Calculated results with some random noise added

baddeleyite-type HfO2, In–N defect pair (In_Hf–N_O) / approximate hybrid DFT (HSE06) / ε(+1/+3) − Ev 2.03 eV
β-Ga2O3, Hf–Li defect pair (Hf_Ga–Li_Ga) / approximate hybrid DFT (HSE06) / ε(0/+1) − Ev 1 eV
α-quartz SiO2 (P3221, no. 154), P–O defect pair (P_Si–O_i) / approximate hybrid DFT (HSE06) / ε(−1/0) − Ev 3.53 eV
ordered Hf0.5Zr0.5O2 (Pc, no. 7), Al–C defect pair (Al_Hf–C_O), ordered alloy / approximate hybrid DFT (HSE06) / ε(0/+3) − Ev 3.21 eV